Rough figures, taken from calculations and perturbed at random.

Result for vacancy-mediated Mo diffusion on the Ir sublattice in fcc Ir, approximate r2SCAN meta-GGA level, Eb(sol–vac) (attraction positive): -0.04 eV.
Within the approximate r2SCAN meta-GGA approximation, the Eb(sol–vac) (attraction positive) for vacancy-mediated Zn diffusion on the Ir sublattice in fcc Ir takes the value 0.00 eV.
For vacancy-mediated Pt diffusion on the W sublattice in bcc W, approximate r2SCAN meta-GGA gives the Eb(sol–vac) (attraction positive) as about 0.80 eV.
Modelling vacancy-mediated Mn diffusion on the Ir sublattice in fcc Ir with approximate r2SCAN meta-GGA, one finds that the Eb(sol–vac) (attraction positive) is about -0.10 eV.
In this work, the Eb(sol–vac) (attraction positive) for vacancy-mediated Cu diffusion on the Ru sublattice in hcp Ru at the approximate r2SCAN meta-GGA level is 0.3 eV.
Q: What is the approximate r2SCAN meta-GGA Eb(sol–vac) (attraction positive) for vacancy-mediated Pd diffusion on the Ag sublattice in fcc Ag? A: -0.07 eV.
Density functional theory with approximate r2SCAN meta-GGA puts the Eb(sol–vac) (attraction positive) for vacancy-mediated Ru diffusion on the Au sublattice in fcc Au at about 0.06 eV.
